# Machine-learning estimates for materials that may not exist

Calculations on CdSe0.875Te0.125/AlP, coherently strained to (001)-oriented InP with ML-HSE06 + SOC (remark: this method failed a lab check) yield a conduction band offset Ec(AlP) − Ec(CdSe0.875Te0.125) of 0.4 eV. With ML-DFT-r2SCAN, we obtain for KH4F5 [I41/a] (at 300 K) a lattice thermal conductivity κ_pure of isotopically pure material of 1.3 W m-1 K-1. With ML-DFT-r2SCAN, we obtain for Ca2LaCo4Si2 [#12] a free-carrier plasma frequency of 2.4 eV. Calculations on a (10-1) slab of LaAgSe2 [#14] with ML-DFT-r2SCAN yield a γ_surf of 0.5 J/m². With ML-DFT-PBEsol, we obtain for the (130) surface of Nb2Ru2Zn [Cmcm] a work function Φ of 4.3 eV. With ML-DFT-r2SCAN, we obtain for Ca2ScSe3 [#164] a free-carrier plasma frequency of 2.8 eV. Calculations on P-3m1 Ho2O2Se(0001) on Cmcm SnSe(010) with ML-r2SCAN+rVV10 with HSE06 band edges (remark: 4f levels left out) yield a valence band offset Ev(Ho2O2Se) − Ev(SnSe) of -0.8 eV. Calculations on a (101) slab of Sm2CuAs3O [#62] with ML-DFT-r2SCAN yield a work function Φ of 4.0 eV.